Estimates for ideal, clean interfaces

[ML-r²SCAN+rVV10] ZnTe(110) (F-43m) covered by SnSe(100) (Pnma): work of separation = 0.26 J/m²
[ML-r²SCAN+rVV10] GaSb(110) (F-43m) covered by V2GaC(0001) (P6_3/mmc) (remark: this method failed a lab check: work of separation): work of separation = 2.81 J/m²
[ML-r²SCAN+rVV10] CaSnO3(100) (Pnma) covered by ZnAl2O4(110) (Fd-3m): work of separation = 3.22 J/m²
[ML-r²SCAN+rVV10] Te(10-10) (P3_121) covered by YGe(010) (Cmcm) (remark: this method failed a lab check: work of separation): work of separation = 1.6 J/m²
[ML-r²SCAN+rVV10] Fm-3m Th(100) on Pm-3m NdZn(100): work of separation = 2.49 J/m²
[ML-r²SCAN+rVV10] Ta2N(10-10) (P-31m) covered by Cu(100) (Fm-3m): work of separation = 3.52 J/m²
[ML-r²SCAN+rVV10] P63/mcm Sc5Ge3(0001) on R-3 ZnGeO3(0001) (remark: this method failed a lab check: work of separation): work of separation = 2.72 J/m²
[ML-r²SCAN+rVV10] SiC(100) (F-43m) covered by TaNi2(001) (I4/mmm) (remark: this method failed a lab check: work of separation): work of separation = 6.72 J/m²
[ML-r²SCAN+rVV10] W-terminated WC(0001)–Ir(111) interface (remark: this method has passed no lab check, and failed one on pairs that react): work of separation = 6.11 J/m²
[ML-r²SCAN+rVV10] Ta3AlC2(0001) (P6_3/mmc) covered by Na(110) (Im-3m): work of separation = 1.42 J/m²
[ML-r²SCAN+rVV10] CdTe(111)B (F-43m) covered by V(100) (Im-3m) (remark: this method failed a lab check: work of separation): work of separation = 2.21 J/m²
[ML-r²SCAN+rVV10] Rh(111) on In2O3(11−20) (corundum structure) (remark: this method failed a lab check: a work of adhesion's change between two substrates): work of separation = 1.81 J/m²